Learned estimates of DFT results for materials that may not exist:

Calculations on Ru20In6Al9Mn5 (P2_1/m) with ML-DFT-r2SCAN yield a shear modulus of elasticity of 104 GPa. With ML-r2SCAN on a learned potential's paths, we obtain for Th vacancy (Va(Th)) diffusion in Th2CSe (R-3m) (path: the easiest) a diffusion energy barrier of 2.13 eV. With ML-HSE06 with spin–orbit coupling, we obtain for the CdS0.4375Se0.5625/AlAs0.4375Sb0.5625 heterojunction, coherently strained to (001)-oriented In0.75Al0.25As (remark: this method failed a lab check) a band offset VBM(CdS0.4375Se0.5625) − VBM(AlAs0.4375Sb0.5625) of -1.16 eV. With ML-DFT-PBEsol, we obtain for FeCrSi (Cmmm) a resistivity ρ at 300 K of 60 uOhm cm.